Machine-learning estimates, not calculations

With surrogate r2SCAN+rVV10, we obtain for orthorhombic hafnium digermanide (001) on top of tetragonal NbPd3(101) an ideal work of separation (W_sep) of 3.33 J/m2.